These calculated values have been blurred a little, so none is exact.

The entry for the RuSi(110)/ScAlN₂(010) [wurtzite (10-10)] interface records the approximate r²SCAN+rVV10 with HSE06 band edges CBO (RuSi relative to ScAlN₂) as -1.29 eV.
For the CBO (Ba₂HfS₄ relative to Ag₂BaS₂) of the Ba₂HfS₄(110)/Ag₂BaS₂(10-11) interface, approximate r²SCAN+rVV10 with HSE06 band edges yields -0.9 eV.
System: the B₄C(010)/SiO₂(110) [I-42d] interface; functional: approximate r²SCAN+rVV10 with HSE06 band edges; CBO (B₄C relative to SiO₂): -0.4 eV.
The CBO (ScPdSb relative to Sc₂Si₂O₇) obtained with approximate r²SCAN+rVV10 with HSE06 band edges for the ScPdSb(110)/Sc₂Si₂O₇(010) interface is about -1.24 eV.
For the CBO (CaMg₂N₂ relative to CaF₂) for P-3m1 CaMg2N2(0001) on Fm-3m CaF2(111), the approximate r²SCAN+rVV10 with HSE06 band edges value is 1.36 eV.
The CBO (HoNiSb relative to RuAs₂) that approximate r²SCAN+rVV10 with HSE06 band edges assigns to the HoNiSb(100)/RuAs₂(101) interface (remark: 4f levels left out) is -1.46 eV.
Checked the approximate r²SCAN+rVV10 with HSE06 band edges CBO (Cu₂CdGeSe₄ relative to AlInP₂) for I-42m Cu2CdGeSe4(001) on P-4m2 AlInP2(001) [zincblende (100)] and got -1.51 eV.
In the approximate r²SCAN+rVV10 with HSE06 band edges description of the Sc₂S₃(001)/InAs(110) interface, the CBO (Sc₂S₃ relative to InAs) is 0.14 eV.
Note on the Sr₂NBr(10-14)/BaB₂Se₆(001) interface: CBO (Sr₂NBr relative to BaB₂Se₆) with approximate r²SCAN+rVV10 with HSE06 band edges is about 1.97 eV.
